| Formula | Theory | Remark | Result |
|---|---|---|---|
| I4/mmm Pt2Si(100) on P6222 NbSi2(0001), fit 2 | ML-r2SCAN+rVV10 | this method failed a lab check | work of separation 3.55 J/m² |
| PdSn3 on GaP(110) | ML-r²SCAN | - | interface energy 0.75 J/m² |